Estimates, from a fitted model

Columns: ML-estimated band gap [eV]; ML-estimated Debye temperature θ_D [kelvin]; ML-estimated shear modulus [GPa]; ML-estimated point of fusion [K]; ML-estimated average atomic volume [Å³/atom]
HgCuAsS3 | 1.54, 207, 19.2, 813, 21.0
Cs3Sb1.43Bi0.57Cl9 | 2.81, 149, 7.6, 889, 33.3
Nd0.86Lu0.14VO4 | 3.58, 396, 45.6, 2001, 14.22
HgNa2GeS4 | 2.62, 199, 11.3, 997, 24.0
Pr2B2SO5 | 3.98, 355, 36.0, 1588, 14.58
Ba3Ag2Sn1.8Ge0.2S8 | 2.30, 229, 21.3, 1286, 25.8
TaCa2N3 | 2.73, 392, 55, 1946, 15.39
Ir4La4BaO15 | 0.33, 357, 57, 1810, 13.49